ML estimates (not calculations):

At the ML-r2SCAN+rVV10 shifted to the HSE06 gap level, LuKNa2Cl6 (space group Fm-3m) shows an onset of direct absorption at 1 per μm of 6.9 eV. At the ML-r2SCAN+SOC level, CaC2O4·H2O (space group P21/c) shows a conduction spin splitting of 0 meV. At the ML-DFT (r2SCAN) level, Nb3Zr21B4N25 (space group Pm) shows a least unscreened plasma energy over polarisations of 3.3 eV. According to ML-DFT (r2SCAN), MnBaSb2 (space group P4/nmm) has a permittivity at 633 nm (ε1) of 6. At the ML-r2SCAN+SOC level, Li2BaPbF8 (space group I-4) shows a valence spin splitting of 10.0 meV. According to ML-r2SCAN+rVV10, Nowotny–Juza LiZnP(110) with a cubic MgS(100) overlayer has a shortest distance across of 2.5 Å. According to ML-DFT (r2SCAN), Sr6Cu3Br4Cl2O6 (space group C222) (at 300 K) has a median free path (heat carriers) of 10 nm. According to ML-r2SCAN+rVV10 shifted to the HSE06 gap, C6H14ClPO6 (space group Cc) has an estimated onset above band gap of 0.12 eV. At the ML-DFT (r2SCAN) level, Ga7PtLa2 (space group P-4m2) shows an interband ε2 (1.5 eV) of 35. According to ML-DFT (r2SCAN), Sc2HfLi4TeS6 (space group P-31m) has an electron density of states mass of 1.5 m_e. At the ML-r2SCAN+rVV10 level, SnCuTl4Li2Se8 (space group Pm) shows a states at Fermi level with spin-orbit coupling of 0.19 per eV per atom. At the ML-r2SCAN+rVV10 level, CsNH2 (space group P21/m) shows a distance to the next valence band of 0.05 eV. According to ML-r2SCAN+rVV10, Sc3As2Te (space group P-3m1) has a volume of 22 Å³/atom. At the ML-DFT (r2SCAN) level, Co4MgPr (space group F-43m) shows a bulk over shear modulus of 4.9. According to ML-DFT (r2SCAN), NiSn2Mo (space group P4/mmm) has a universal anisotropy index of 0.3. At the ML-DFT (r2SCAN) level, Co2FeY3 (space group I4/mmm) shows a states at the Fermi level of 0.52 per eV per atom.